Calculated results with some random noise added

Calculations on one O atom in place of a host N atom next to Zn substituting for Ga in wurtzite GaN with approximate HSE06 yield an energy gain upon O_N(+1) + Zn_Ga(-1) → O_N–Zn_Ga(0) of 0.72 eV.
Calculations on Mg on Si's site next to O on C's site in 4H-SiC with approximate HSE06 yield a ε(0/-1) referenced to the valence band edge of 2.98 eV.
With approximate HSE06, we obtain for a nearest-neighbor pair of a zirconium atom occupying a gallium site and tin replacing a gallium atom in beta-Ga2O3 in C2/m a binding energy when E_F lies at mid-gap of -0.28 eV.
With approximate r2SCAN, we obtain for Ti atom at an interstitial site in the +3 charge state in SnO2 (rutile, unpaired electrons: 1) (remark: At the lowest form or the saddle a carrier is only weakly bound, and spreads over much of the supercell) a kinetic barrier to long-range diffusion (along [0 0 1]) of 0.75 eV.
With approximate HSE06, we obtain for Sc substituting for Mg in the first coordination shell of the Ga-on-Mg substitution in rock-salt MgO a E(0/-1) − E_VBM of 6.06 eV.
Calculations on the S_O substitutional defect in the first coordination shell of the K_i defect in α-quartz SiO2 with approximate HSE06 (remark: S_O–K_i(+1) is lower with its parts further apart; the host may rearrange around S_O–K_i(-1)) yield a +1/-1 transition level relative to the CBM (downward) of 1.71 eV.
With approximate r2SCAN, we obtain for Mg in interstitial configuration, q = +2 in hafnon, HfSiO4 a rate-limiting migration barrier (along [0 0 1]) of 0.18 eV.
With approximate HSE06, we obtain for Si on B's site next to a vacancy of B in cubic BN a (0/-1) level measured from the valence band maximum of 1.91 eV.
Calculations on the Ti_Si-V_N complex in β-Si3N4 with approximate HSE06 yield a ε(-2/-3) above the valence band maximum of 5.52 eV.
With approximate HSE06, we obtain for a Si_In substitution beside substitutional Mg on the In sublattice in bixbyite In2O3 (remark: the host may rearrange around Mg_In–Si_In(+2)) a transition level for +2/+1 relative to the VBM of 0.17 eV.
Calculations on the 1NN complex of Si substituting for Zr with one La atom in place of a host Zr atom in monoclinic ZrO2 with approximate HSE06 (remark: the host may rearrange around La_Zr–Si_Zr(+2); the host may rearrange around La_Zr(+1)) yield a binding energy (positive if they attract) (La_Zr(+1) + Si_Zr(+1) → La_Zr–Si_Zr(+2)) of 0.46 eV.
Calculations on the first-neighbour pair formed by N at an interstitial site and a single Nb atom replacing Hf in monoclinic HfO2 with approximate HSE06 (remark: Nb_Hf–N_i can rearrange into a lower defect; N_i can rearrange into a lower defect) yield a binding energy of the +3 complex of -0.45 eV.
With approximate HSE06, we obtain for In on Ga's site next to a vacancy of Ga in zinc-blende GaAs (remark: In_Ga–v_Ga can rearrange into a lower defect; v_Ga can rearrange into a lower defect) an energy gain upon In_Ga(0) + v_Ga(-3) → In_Ga–v_Ga(-3) of 0.22 eV.
Calculations on the La_Hf-W_Hf complex in HfZrO4 in Pc (an ordered alloy) with approximate HSE06 yield a transition level above valence band (0/-1) of 3.53 eV.
Calculations on Hf on Al's site next to Mg on Al's site in α-Al2O3 with approximate HSE06 yield a charge transition level (0/-1) below the conduction band minimum of 0.58 eV.
Calculations on B on Si's site next to C on N's site in sinoite (Si2N2O) with approximate HSE06 (remark: B_Si–C_N can rearrange into a lower defect) yield an energy released by the reaction B_Si(0) + C_N(0) → B_Si–C_N(0) of 1.03 eV.
Calculations on the interstitial P atom, q = +1 in WSe2 (bulk 2H) with approximate r2SCAN (remark: r2SCAN's barrier changed by +0.12 eV from the smaller supercell to the larger, so it may not be converged in the cell's size; At the lowest form or the saddle a carrier is only weakly bound, and spreads over much of the supercell) yield a kinetic barrier to long-range diffusion (within the (0 0 1) plane) of 1.41 eV.
Calculations on Ge in place of one Y atom beside F in place of one O atom in bixbyite Y2O3 with approximate HSE06 yield a binding energy (positive if they attract) (F_O(+1) + Ge_Y(+1) → F_O–Ge_Y(+2)) of 0.15 eV.
With approximate HSE06, we obtain for the Mg_Zn-W_In complex in crystalline InGaZnO4, with Ga and Zn ordered in rows (remark: Mg_Zn–W_In(+3) may not be converged) a transition level above valence band (+3/+2) of 2.17 eV.
With approximate r2SCAN, we obtain for the In interstitial carrying total charge +1 in Si (diamond-cubic) a rate-limiting migration barrier (in all three dimensions) of 0.89 eV.
Calculations on P on C's site next to a vacancy of C in diamond with approximate HSE06 yield a binding energy (positive if they attract) (P_C(+1) + v_C(-2) → P_C–v_C(-1)) of 9.7 eV.
With approximate HSE06, we obtain for the nearest-neighbour pair of C on the Ge sublattice and the Li_i defect in germanium a complex binding energy for total charge +1 of 0.02 eV.
With approximate HSE06, we obtain for a single Si atom replacing Ga directly beside substitutional Cd on the Ga site in zinc-blende GaP in F-43m a binding energy (positive if they attract) (Cd_Ga(-1) + Si_Ga(+1) → Cd_Ga–Si_Ga(0)) of 0.43 eV.
With approximate HSE06, we obtain for the Cu_Zn-H_i pair in wurtzite ZnO in P63mc a binding energy (positive if they attract) (Fermi level at the valence band's top) of 0.24 eV.
With approximate HSE06, we obtain for the Ga_Ti-Mg_Ti pair in rutile TiO2 in P42/mnm (remark: sensitive to the host's soft mode) a binding energy (Fermi level at mid-gap) of 0.24 eV.
With approximate r2SCAN, we obtain for Si_int in charge state +4 in rhombohedral LaAlO3 (remark: r2SCAN's barrier changed by +0.31 eV from the smaller supercell to the larger, so it may not be converged in the cell's size) a hopping barrier for long-range diffusion (in all three dimensions) of 0.82 eV.
With approximate HSE06, we obtain for a nearest-neighbor pair of a missing O atom and Sc at a Ce site in fluorite CeO2 (remark: a lower state of Sc_Ce–v_O(0) may be missing; a lower state of v_O(0) may be missing) a binding energy (positive if they attract) (between neutral defects) of 3.01 eV.
Calculations on the first-neighbour pair formed by a single Zr atom replacing Sc and substitutional Zr on the Sc site in cubic Sc2O3 in Ia-3 with approximate HSE06 yield a complex binding energy for total charge +2 of -0.32 eV.
With approximate HSE06, we obtain for interstitial H directly beside a vacancy on the Te sublattice in zinc-blende ZnTe (remark: v_Te–H_i can rearrange into a lower defect; v_Te can rearrange into a lower defect) a defect-pair binding energy for v_Te(0) + H_i(+1) → v_Te–H_i(+1) of 1.87 eV.
With approximate HSE06, we obtain for Te on the Sb sublattice next to the Te-on-Sb substitution in zinc-blende GaSb a binding energy (positive if they attract) (Fermi level at the valence band's top) of -0.34 eV.
Calculations on the nearest-neighbour pair of P on the Si sublattice and F at an interstitial site in SiGe, ordered as zinc blende (the real alloy is random) with approximate HSE06 (remark: P_Si–F_i(+2) can rearrange into a lower defect; P_Si(+1) can rearrange into a lower defect; F_i(+1) can rearrange into a lower defect; F_i can rearrange into a lower defect) yield a stabilization energy of the pair in P_Si(+1) + F_i(+1) → P_Si–F_i(+2) of -0.3 eV.
With approximate r2SCAN, we obtain for interstitially diffusing N in Rh in Fm-3m (fcc) a migration barrier (in all three dimensions) of 0.97 eV.